Within ML-HSE06, non-crystalline Ge3AsSb6 (remark: a learned potential made the glass) is found to have a predicted electronic band gap ignoring tail states of 1.26 eV.